Estimated by a model fitted to DFT

ferroelectric orthorhombic HfO$_2$, W$_{Hf}$–La$_{Hf}$ pair
functional: ML-DFT-HSE06
remark: shallow levels aren't counted
(+1/0) level relative to the valence band maximum: 3.2 eV

HfSiO4 (I41/amd), Sb on Si's site next to Ta on Si's site
functional: ML-predicted DFT-HSE06
remark: shallow levels aren't counted
(-1/-2) level relative to the valence band maximum: 6.06 eV

α-Al2O3 (R-3c), Fe on Al's site next to Ga on O's site
functional: surrogate DFT-HSE06
binding energy of the complex (Fe$_{Al}$ (q = -2) + Ga$_{O}$ (q = -2) ⇌ (Fe$_{Al}$–Ga$_{O}$) (q = -4), energy released on pairing): -0.17 eV

ZrHfO$_4$ (Pc), Y$_{Hf}$–As$_{Hf}$ pair, alloy in an ordered configuration
functional: ML-estimated DFT-HSE06
remark: shallow levels aren't counted
(0/-2) level relative to the valence band maximum: 3.59 eV

4H-SiC (P63mc), N on C's site next to interstitial Na
functional: ML-DFT-HSE06
remark: shallow levels aren't counted
(+2/0) level relative to the valence band maximum: 2.66 eV

tetragonal ZrO$_2$ (P4$_2$/nmc), Pd diffusing interstitially, q=+4
functional: surrogate DFT-r2SCAN
migration barrier: 2.7 eV

Si, vanadium in an interstitial position adjacent to a Si self-interstitial
functional: surrogate DFT-HSE06
remark: shallow levels aren't counted
(+1/0) level's depth below the conduction band minimum: 0.36 eV

GaN, Re$_{Ga}$–Ge$_{Ga}$ pair
functional: ML-predicted DFT-HSE06
remark: shallow levels aren't counted
(+4/+3) level relative to the valence band maximum: 0.18 eV

alpha-quartz SiO$_2$ (P3$_2$21), Fe$_{i}$–P$_{Si}$ pair
functional: ML-predicted DFT-HSE06
binding energy of the complex (Fermi energy at mid-gap, energy released on pairing): -0.14 eV

2H-WSe2 (P63/mmc), Cd on W's site next to O on Se's site
functional: estimated DFT-HSE06
remark: shallow levels aren't counted
(-2/-3) level relative to the valence band maximum: 1.35 eV